Quick answer: La2O6PbV has a room-temperature ML-estimated bandgap of 1.83 eV.
Note that the room-temperature ML-estimated formation enthalpy of Ca9GdIn3As10 is -1.1 eV/at..